Estimates, from a fitted model

# ML-estimated Debye temperature θ_D [K]; ML-estimated bulk modulus [GPa]; ML-estimated mean atomic volume [Å³]; ML-estimated modulus of rigidity [GPa]; ML-estimated enthalpy of formation ΔH_f [eV per atom]
Hf0.05Zr0.95Br3.1 is 148, 15.9, 31, 8.9, -1.6
ZrRh2P is 343, 204, 14.7, 81, -1.1
Cu2CdSnO2Se2 is 230, 74, 18.2, 22.9, -0.78
Ba2Cu5O6 is 293, 69, 15.3, 33.1, -1.4
CaSeFeSb2 is 235, 54, 23, 28.7, -0.74
Dy2Al6Fe is 423, 95, 18.0, 66, -0.44
WSeF4 is 159, 15.1, 18.2, 8.5, -2.1
TmCrAs4 is 327, 96, 18.5, 56, -0.64
LaSr0.29Ba0.71NiO4 is 361, 121, 13.7, 59, -2.7
Li2Gd6Si6NiO23 is 497, 139, 11.9, 62, -3.3
Li2Pd3Si is 270, 116, 13.5, 35.9, -0.64
Cu0.06Mn2.6Rh5B2 is 355, 212, 12.2, 87, -0.42
TiZn2.4Ga0.6 is 382, 106, 15.3, 61, -0.30
BaZn3AgAs3 is 260, 56, 22, 33.6, -0.54
TaAlPd2 is 207, 185, 15.2, 41.8, -0.59
H3B5Se is 346, 18.5, 11.5, 14.0, -0.18